A fitted model's guesses for real and hypothetical materials:

formula, symmetry, case, method, remark, result
Li14ZnSi22Ge14, I-42d, -, ML-r²SCAN, -, electron band mass 0.45 m₀
Sr7Hf(BO3)6, "R-3, #148", tantalum at the hafnium position, ML-HSE06, further charges may be stable, acceptor ionization energy (-1/0) 4.79 eV
Er2HfSe5 (erbium hafnium selenide), "Pnma, #62", erbium antisite on the hafnium site, ML-r2SCAN with HSE06 band edges, further charges may be stable; 4f levels left out, acceptor ionization energy (-1/0) 0.01 eV
Sc6BeZnN8 (scandium beryllium zinc nitride), "P321, #150", -, ML-r²SCAN, -, plasma energy 2.55 eV
plutonium tetraboride, "P4/mbm, #127", -, ML-r²SCAN, -, plasma energy 1.04 eV
Ca2HgO2(O2), "R-3m, #166", -, ML-r²SCAN, -, shear modulus 18.4 GPa
Zn2Si3O8, P4332, -, ML-r²SCAN, -, low-frequency dielectric constant 8.3
ordered Mg0.5Hg0.25Cd0.25S, "I-42m, #121", iron at the magnesium position, ML-HSE06, further charges may be stable, (0/+1) thermodynamic transition level above the valence band edge 0.99 eV
MnPd9Pt2, P4/mmm, -, ML-r²SCAN, -, shear modulus 61 GPa
Mn3As2O8, "Cmce, #64", -, ML-HSE06, -, clamped-ion dielectric permittivity ε(∞) 3.46
Al2TiO5(011) covered by Nb3Ge(110), -, -, ML-r2SCAN+rVV10 with HSE06 band edges, this method failed a lab check, n-type barrier height 0.55 eV
"a-Al-Hf-O-N (cation ratio Al:Hf = 55:45, N/(N+O) = 0.36)", -, -, ML-r2SCAN+rVV10, a learned potential made the glass, modulus of elasticity 169 GPa
PrScO3(100) covered by Fe(110), -, -, ML-r2SCAN+rVV10 with HSE06 band edges, this method failed a lab check; 4f levels left out, n-type barrier height 1.93 eV
"crystalline YN–ZrO2 interface, with 2 O/nm² at the interface", -, -, ML-r²SCAN, a learned potential made the glass, unrelaxed W_sep 3.91 J/m^2
SiOTe, "P2_1/c, #14", -, ML-r2SCAN+rVV10, -, r2SCAN-BTE orientationally averaged lattice thermal conductivity at 300 K in the isotopically pure limit 2.31 W m-1 K-1
intermetallic Ca2MgPd4Sn3, "P-4m2, #115", -, ML-r²SCAN, -, predicted bandgap energy 0.00 eV
amorphous SiO2/HfO2 with an oxide layer of 50% Sr and 50% Sn, -, -, ML-r²SCAN, a learned potential made the glass; this method failed a lab check; the HfO2 is largely crystalline, ΔVt -0.636 V
ordered Hf0.75Zr0.25S2, "R-3m, #166", niobium at the zirconium position, ML-HSE06, further charges may be stable, (0/+1) thermodynamic transition level above the valence band edge 1.08 eV
intermetallic Ti4Ru5Zn, "Pmmm, #47", -, ML-r²SCAN, -, bulk modulus B_0 222 GPa
Ag2HgGeS4, Pmn21, Ag on Hg's site, ML-r2SCAN with HSE06 band edges, further charges may be stable, acceptor ionization energy (-1/0) 0.10 eV
K2EuSi4O10F, "P2_1/m, #11", -, ML-r²SCAN, -, electron band mass 37 m₀
Tl3ScS6 (thallium scandium sulfide), "R-3, #148", (11-20)-oriented surface, ML-r²SCAN, -, ionization potential 5.89 eV
Cd2ZnGaSi2P5S, "P1, #1", -, ML-r²SCAN, -, r2SCAN high-frequency relative permittivity 8.6
Y5Cu2BS3O8, "P2_1/m, #11", -, ML-GW (G0W0 from r2SCAN), -, predicted bandgap energy 1.88 eV
amorphous Si51Ba29Al20 oxynitride with 32% N, -, -, ML-r²SCAN, a learned potential made the glass, static dielectric constant 10.1
diamond(100) contacted by Ti2Pd, -, -, ML-r2SCAN with HSE06 band edges, this method failed a lab check, n-type barrier height 3.69 eV
Zn4CdGe3P6S2, "Amm2, #38", interstitial sulfur, ML-r2SCAN with HSE06 band edges, further charges may be stable, acceptor ionization energy (-1/0) 1.43 eV
GeCr4Al8, "I4/mmm, #139", -, ML-GGA-PBEsol, -, electron-phonon resistivity at 300 K 63 uOhm cm
amorphous Al52Sn26Ga22 oxide, -, -, ML-r2SCAN+rVV10, a learned potential made the glass, modulus of elasticity 146 GPa
Ca21Al2O24 (calcium aluminum oxide), "P2/m, #10", (001)-oriented surface, ML-r²SCAN, -, ionization potential 4.35 eV
Th5Si3 (thorium silicide), "P6_3/mcm, #193", (10-10)-oriented surface, ML-r2SCAN+rVV10, -, surface energy 1.51 J/m^2
ScB3S6, "C2, #5", -, ML-r2SCANh, -, clamped-ion dielectric permittivity ε(∞) 5.21